Surrogate-model predictions for possibly hypothetical materials:

CuLi3S4 (space group P-1, No. 2); ML-r²SCAN; elastic constant C12 28 GPa